Estimates for ideal, clean interfaces

Formula; Theory; Work of separation [J/m²]
CoSi (100) [P2_13]/Ta3B2 (110) [P4/mbm]; surrogate r²SCAN+rVV10; 4.4